Estimated by a model fitted to DFT

V(O)-mediated Te(O) diffusion in θ-aluminium oxide (C2/m, no. 12) (neutral charge state) was studied in surrogate r²SCAN, where its migration barrier equals 4.22 eV. Within ML-predicted HSE, the Li–Mn complex (Li(i)–Mn(Al)) in wurtzite aluminium nitride (P6_3mc, no. 186) (remark: shallow levels aren't counted) is found to have an ε(3+/2+) − E_v of 0 eV.